Estimates from a network trained on simulations for known or invented materials:

ML-r²SCAN gives a (2-11)-oriented surface of Zr4YO9 (No. 1) a valence band maximum below the vacuum level of 3.14 eV. ML-r2SCAN+rVV10 predicts that non-crystalline tellurium indium barium magnesium oxide (In/(Te+In+Ba+Mg) = 0.24, Ba/(Te+In+Ba+Mg) = 0.21, Mg/(Te+In+Ba+Mg) = 0.15) (remark: a learned potential made the glass) has an E of 50.5 GPa.